At the ML-vdW-DF-cx level, SrPoO3 in R-3, No. 148 shows a formation energy per atom of -1.85 eV/atom.
At the ML-r²SCAN+rVV10 level, a film of tetragonal Ba2Nb5O9 (001) on cubic LiBr (100), lattice match 2 (remark: this method failed a lab check) shows an ideal work of separation (W_sep) of 0.71 J/m².
At the ML-r²SCAN+rVV10 level, the (0001) surface of AgCTeO3F3 in R-3 shows a surface energy γ of 0.16 J/m².
According to ML-r²SCAN, strontium tellurite in R3c, No. 161 (remark: without LO-TO splitting) has a highest phonon wavenumber at q = 0 (without LO–TO splitting) of 753 cm-1.
According to ML-r²SCAN with HSE06's shift, melt-quenched amorphous P0.88W0.12O2.56 (remark: a learned potential made the glass; this method failed a lab check) has an estimated Tauc-plot optical bandgap of 4.63 eV.
At the ML-r²SCAN level, Zr3NiPt2Al3 in P-62m shows a G of 73 GPa.
At the ML-HSE level, Ag6AuF12 in P-1 shows an estimated band gap E_g of 0.54 eV.
According to ML-r²SCAN, Ca3GeSe2 in Immm, No. 71 has an electrical resistivity at 300 K of 39.3 uOhm cm.
According to ML-r²SCAN, MgGeAsP in I-4m2, No. 119 has a formation energy per atom of -0.32 eV/atom.
According to ML-HSE06 with spin–orbit coupling, the junction between Zn0.25Mg0.75Se0.75Te0.25 and InAs on a (110) InAs substrate (remark: this method failed a lab check) has a VBM of Zn0.25Mg0.75Se0.75Te0.25 relative to InAs of -1.06 eV.
At the ML-r²SCAN+D3 level, melt-quenched amorphous As10Si16Te74 (remark: a learned potential made the glass) shows an estimated band gap excluding tail states of 1.09 eV.
According to an ML model of a dielectric-dependent hybrid with spin–orbit coupling, the junction between SrZrO3 and KTaxNb1−xO3 (x = 0.75) on a (001) Ba0.5Pb0.5SnO3 substrate (remark: this method failed a lab check) has a VBM of SrZrO3 relative to KTa0.75Nb0.25O3 of -0.58 eV.